{"compound": "AlCd6AgSe2S6", "space_group": "P2", "method": "ML-r2SCAN+rVV10", "estimated dE_g/d ln V [eV]": -1.81}
{"compound": "Li2CaGaSeS3", "space_group": "C2/m", "method": "ML-r2SCAN+rVV10", "estimated dE_g/d ln V [eV]": 0.75}
{"compound": "La10O19", "space_group": "P213", "method": "ML-DFT-r2SCAN", "estimated dE_g/d ln V [eV]": 0.77}
{"compound": "Mo(SO3)2", "space_group": "P2_1/c", "method": "ML-DFT-r2SCAN", "estimated dE_g/d ln V [eV]": 0.23}
{"compound": "Zn2AsN3", "space_group": "Imm2", "method": "ML-DFT-r2SCAN", "estimated dE_g/d ln V [eV]": -5.19}
{"compound": "ordered Mg0.75Zn0.25Te", "space_group": "P1", "method": "ML-r2SCAN+rVV10", "estimated dE_g/d ln V [eV]": -4.19}
{"compound": "O2AsP3", "space_group": "Pm", "method": "ML-DFT-r2SCAN", "estimated dE_g/d ln V [eV]": 2.08}